Estimated by a model fitted to DFT

Fd-3m LaNi2(110) on Pnma Nb2C(100) by estimated r²SCAN+rVV10 => separation work 3.41 J/m^2
TmAu (100) (Pm-3m) grown on Cu3NbS4 (110) (P-43m) by estimated r²SCAN+rVV10 (remark: this method failed a lab check: work of separation) => separation work 2.01 J/m^2